Values estimated by a neural network for possibly hypothetical materials (not simulated directly)

When La₂MgGe₂ (P4/mbm) is calculated with ML-r2SCAN, the phonon-limited resistivity at 300 K is 66 μΩ cm.